# Surrogate-model predictions

formula & functional & interfacial energy γ [J/m^2] \\
\hline
Ru$_{2}$B$_{3}$/GaP(110) interface & ML-r2SCAN & 1.22 \\
Sr/ZnSe(001) interface & ML-r2SCAN & -4.34 \\
YAu/ZnO(0001) interface & ML-r2SCAN & -4.23 \\
LaCu$_{2}$/CdZnTe$_{2}$(001) interface & ML-r2SCAN & -1.16 \\
VP$_{4}$/3C-SiC(001) interface & ML-r2SCAN & 1.73 \\
Mg$_{2}$Au/Ga$_{2}$AsP(001) interface & ML-r2SCAN & 0.55 \\
V3Ge on CdS(10-10) & ML-r2SCAN & 0.56 \\
PtSn$_{2}$/GaSb(001) interface & ML-r2SCAN & 0.57 \\